Task: estimate the ML-r2SCAN+U result for SiV3O9 (P-1).
Answer: compression modulus 46.5 GPa

Q: What does ML-r2SCAN give for Sr2IO6 (P4/mnc)?
A: The predicted band-gap energy is 0.00 eV.